Estimates, from a fitted model

For each compound: ML-estimated band gap [eV]; ML-estimated Debye temperature [K]; ML-estimated rigidity modulus [GPa]; ML-estimated melting temperature T_m [K]
Sn$_{0.7}$Ca$_{0.3}$S (Fm-3m) | 1.10, 265, 28, 1222
Ba$_6$Ga$_3$Bi$_3$Pd$_2$Se$_{19}$ | 1.25, 185, 18, 1204
RbSm$_{0.02}$Y$_{0.98}$S$_2$ | 3.95, 293, 29, 1870
Eu$_3$Bi$_4$S$_{7.2}$Se$_{1.8}$ | 0.95, 201, 24, 1335
Cr$_{0.86}$B$_{1.14}$HgSe$_4$ | 1.35, 186, 18, 1047
Mg$_{0.96}$V$_{0.04}$Te | 3.01, 199, 13, 1401
K$_2$Si(AsS$_3$)$_2$ (P-3) | 2.30, 215, 10, 771
Ag$_3$MnClO$_4$ | 1.70, 205, 15, 947
Al0.1Fe1.9O3 (C2/m) | 2.22, 575, 74, 1726
SrSn$_{0.2}$Ti$_{0.8}$O$_3$ | 3.32, 519, 100, 2002
CeAg8O6 | 1.58, 196, 19, 1176
Cl$_{11}$Cs$_2$NaPb$_4$ | 3.87, 144, 8, 757
In$_{0.2}$Ga$_{0.8}$CuTe$_2$ | 1.23, 219, 24, 1063
MgCd$_2$B$_2$O$_6$ | 4.25, 434, 47, 1546
LiAg$_3$TiSe$_4$ | 1.71, 174, 12, 1065
Ni$_5$Se$_4$Cl$_2$O$_{12}$ | 3.42, 358, 34, 1219